Compound	Symmetry	System	Functional	Result
NaSr6LiV2Pt4O20	P-1	-	ML-DFT (r2SCAN)	me* 1.67 m0
rubidium gold vanadium chloride Rb₂AuVCl₆	Fm3̄m, No. 225	-	ML-r2SCAN+U+rVV10	estimated electronic band gap 0.64 eV
intermetallic Ba₃Al₉In₄Au₁₉	Cmc2₁, No. 36	(130) slab	ML-DFT (r2SCAN)	WF 3.86 eV
Tl2ZrF6	P-3m1	-	ML-DFT (r2SCAN)	ΔEf -3.17 eV/atom